| Crystal | Symmetry | Case | Theory | Specific surface energy [J/m^2] |
|---|---|---|---|---|
| Ca2MnRh2 | C2/c | (001) surface | ML-r2SCAN meta-GGA | 1.14 |